Estimated by a model fitted to DFT

Calculations on As on In's site next to Si on In's site in zinc-blende InP with surrogate HSE06 yield a binding energy (attraction positive) for As_In(+2) + Si_In(+1) → As_In–Si_In(+3) of -0.5 eV.
Calculations on interstitial Fe atoms in charge state +1 in ZnSe (zinc-blende) with estimated HSE06 yield a migration barrier of 0.33 eV.
Calculations on substitutional B on the C site adjacent to Mg on the C sublattice in 4H-SiC (P63mc) with ML-estimated HSE06 yield a binding energy for B_C(-1) + Mg_C(-1) → B_C–Mg_C(-2) of 0 eV.
Calculations on an extra, interstitial hydrogen atom paired with a lithium interstitial in fluorite CaF2 with surrogate HSE06 yield a neutral-state association energy of 4.42 eV.
Calculations on Nb at a Hf site paired with Zr on the Hf site in monoclinic HfO2 with ML-HSE06 (remark: shallow levels aren't counted) yield a transition level above valence band (+1/0) of 3.75 eV.
With ML-estimated HSE06, we obtain for the As_In-Ba_In pair in bixbyite In2O3 a binding energy for As_In(+2) + Ba_In(-1) → As_In–Ba_In(+1) of 1.29 eV.
Calculations on substitutional Ca on the In site paired with the Ca-on-In substitution at nearest-neighbour distance in CuAu-type InGaAs2 (an ordered alloy) with estimated HSE06 (remark: shallow levels aren't counted) yield a 0/-1 level relative to the VBM of 0.02 eV.
With ML-estimated HSE06, we obtain for Se on O's site next to Si on O's site in alpha-Al2O3 a binding energy of the pair in charge state +1 of 1.49 eV.
Calculations on Cl replacing an O atom next to La in place of one Mg atom in rock-salt MgO with surrogate HSE06 (remark: shallow levels aren't counted) yield a location of ε(+1/0) above the valence band edge of 6.42 eV.
Calculations on H_int^-1 in GeO2 (rutile) with surrogate r2SCAN yield a migration barrier of 0.66 eV.
Calculations on F on the O sublattice paired with Sr substituting for La at nearest-neighbour distance in hexagonal La2O3 with surrogate HSE06 (remark: shallow levels aren't counted) yield a thermodynamic charge transition level (0/-2) from the valence band of 5.11 eV.
With ML-HSE06, we obtain for a defect pair of an interstitial vanadium atom and the nitrogen vacancy in c-BN an association energy (V_N′ + vanadium_i′ → (V_N–vanadium_i)′′, positive if bound) of 4.59 eV.
Calculations on a nearest-neighbor pair of a Zn atom occupying a Si site and Be replacing a Si atom in silicon with ML-HSE06 yield a charge-neutral pair binding energy of 1.51 eV.
Calculations on a V_Ge vacancy beside an Y atom occupying a Ge site in germanium with surrogate HSE06 yield a binding energy for all-neutral constituents of 2.03 eV.
With estimated r2SCAN, we obtain for vacancy-assisted Cl on N sites (with V_N) carrying total charge +3 in GaN (P63mc) (wurtzite) a migration barrier of 3.85 eV.
With ML-estimated HSE06, we obtain for a complex of Na in place of one Zr atom and an extra, interstitial O atom in monoclinic ZrO2 (remark: shallow levels aren't counted) a transition level below conduction band (-1/-3) of 3.22 eV.
Calculations on a complex of substitutional vanadium and hydrogen in an interstitial position in cubic C (Fd-3m, #227) with ML-estimated DFT-HSE06 (remark: shallow levels aren't counted) yield a (-1/0) level relative to the valence band maximum of 4.55 eV.
Calculations on the Lu_Ga substitutional defect adjacent to one O atom in an interstitial position in β-Ga2O3 with surrogate HSE06 (remark: shallow levels aren't counted) yield a ε(+2/+1) above the valence band maximum of 0.58 eV.
With estimated HSE06, we obtain for S on the O site beside an I_O substitution in rutile SnO2 (remark: shallow levels aren't counted) a +3/+1 transition level relative to the CBM (downward) of 1.72 eV.
Calculations on a Na atom occupying an In site paired with Ti at a Ga site in InGaZnO4 (P2/m) (an ordered alloy) with ML-estimated HSE06 (remark: shallow levels aren't counted) yield a 0/-1 ionization level above the VBM of 0.6 eV.
Calculations on Mn in interstitial configuration [+2] in LaAlO3 (R-3c) (rhombohedral) with ML-predicted r2SCAN yield an energy barrier for diffusion (excluding formation) of 1.8 eV.
With surrogate HSE06, we obtain for the Sc_Si-Ti_Si pair in beta-Si3N4 (P63/m) a binding energy (positive if they attract) (Sc_Si(-1) + Ti_Si(0) → Sc_Si–Ti_Si(-1)) of 0.08 eV.
Calculations on the As_Si-Ni_i complex in zinc-blende SiGe (an ordered alloy) with estimated HSE06 (remark: shallow levels aren't counted) yield a transition level for +1/0 relative to the VBM of 1.02 eV.
Calculations on one In atom in place of a host Al atom adjacent to K substituting for Al in wurtzite AlN (P63mc) with estimated HSE06 yield a stabilization energy of the pair in In_Al(0) + K_Al(+1) → In_Al–K_Al(+1) of 0.01 eV.
With ML-HSE06, we obtain for the Ba_Hf substitutional defect and La occupying one Zr site on neighbouring sites in Hf0.5Zr0.5O2 in hafnia's polar orthorhombic form, with Hf and Zr in alternate (001) planes a binding energy of the -3 complex of -0.04 eV.
Calculations on the Hf_Al-I_As complex in cubic AlAs with ML-predicted HSE06 yield a binding energy of the 0 complex of 0.64 eV.
With surrogate r2SCAN, we obtain for the W interstitial carrying total charge +1 in bixbyite Y2O3 a migration enthalpy of 1.97 eV.
With ML-estimated HSE06, we obtain for the 1NN complex of one As atom in place of a host O atom with N occupying one O site in bixbyite Sc2O3 (remark: shallow levels aren't counted) a transition level above valence band (+1/0) of 2.83 eV.
With ML-HSE06, we obtain for Hf on Mo's site next to W on Mo's site in bulk 2H-MoS2 a binding energy (positive if they attract) (between neutral defects) of -0.07 eV.
Calculations on the F interstitial directly beside the Ca_W substitutional defect in 2H-WS2 (P63/mmc) with ML-estimated HSE06 (remark: shallow levels aren't counted) yield a transition level above valence band (0/-1) of 0.13 eV.
Calculations on a nearest-neighbor pair of a Mn_i interstitial and Mg at a Ti site in anatase TiO2 (I41/amd) with surrogate HSE06 yield a charge-conserving binding energy for Mg_Ti(-2) + Mn_i(+3) → Mg_Ti–Mn_i(+1) of 1.12 eV.
Calculations on interstitial C with charge 0 in orthorhombic Si2N2O with ML-predicted HSE06 yield a migration barrier of 1.25 eV.